Estimated by a model fitted to DFT

Calculations on P4/nmm ZrS(001) grown on Pm-3m TmAu(110) with ML-predicted r2SCAN+rVV10 yield a work of separation of 1.45 J/m².
With ML-predicted r2SCAN+rVV10, we obtain for Pm-3n Mo3Si(111) on P213 RhSi(111) a work of separation of 5.09 J/m².
Calculations on Im-3m Ta(100) grown on P21/c GeS2(001) with ML-predicted r2SCAN+rVV10 (remark: this method failed a lab check: work of separation) yield a work of separation of 3.84 J/m².
Calculations on Fm-3m TbTe(100) grown on P63/mmc MnAs(10-10) with ML-predicted r2SCAN+rVV10 yield a work of separation of 1.3 J/m².
Calculations on P21/m MoTe2(001) on R-3m Y2C(10-14) with ML-predicted r2SCAN+rVV10 yield a work of separation of 1.41 J/m².
Calculations on P63/mmc Mg(0001) grown on P3121 IrGe4(0001) with ML-predicted r2SCAN+rVV10 yield a work of separation of 2.05 J/m².
Calculations on a film of Cu(001) on LaInO3(001) with ML-predicted r2SCAN+rVV10 (remark: this method failed a lab check: a work of adhesion's change between two substrates) yield a work of separation of 1.52 J/m².
Calculations on Cmcm ZrSi(010) on Fd-3m MgIn2S4(100) with ML-predicted r2SCAN+rVV10 (remark: this method failed a lab check: work of separation) yield a work of separation of 1.05 J/m².